Cs2Ac2Ta3NbO14 (P1) was studied in ML-HSE, where its estimated bandgap energy equals 3.76 eV.
C26H27ClO4 (P1) was studied in ML-HSE, where its estimated bandgap energy equals 4.08 eV.
RuAgSe4 (P21/c) was studied in ML-HSE, where its estimated bandgap energy equals 0.00 eV.
Ir16Y7AgO48 (P31m) was studied in ML-HSE, where its estimated bandgap energy equals 0.28 eV.
Ag3CuRbCs2F11 (Fm-3m) was studied in ML-HSE, where its estimated bandgap energy equals 0.00 eV.
Fe2KSb2O10H3 (C2/m) was studied in ML-HSE, where its estimated bandgap energy equals 3.54 eV.
Within ML-HSE, MoK2S4 (Pnma) is found to have an estimated bandgap energy of 2.22 eV.
Within ML-HSE, ScY2K3Te6 (C2/m) is found to have an estimated bandgap energy of 1.88 eV.